Rough figures, taken from calculations and perturbed at random

According to approximate HSE06, Zr on Al's site next to Zr on Al's site in wurtzite AlN has a thermodynamic 0/-1 level above the valence band of 5 eV. At the approximate HSE06 level, the 1NN complex of substitutional Mg on the Zr site with an empty O lattice site in monoclinic ZrO2 shows a ε(-1/-2) − E_V of 5.09 eV. At the approximate HSE06 level, C on O's site in α-Al2O3 shows a transition level above valence band (0/-1) of 3.64 eV. According to approximate HSE06, the Ga-on-Hf substitution and substitutional Mg on the Hf site side by side in Hf0.5Zr0.5O2 in hafnia's polar orthorhombic form, with Hf and Zr in alternate (001) planes (remark: the host may rearrange around Ga_Hf–Mg_Hf(+2); the host may rearrange around Ga_Hf–Mg_Hf(+1)) has a transition level above valence band (+2/+1) of 0.75 eV.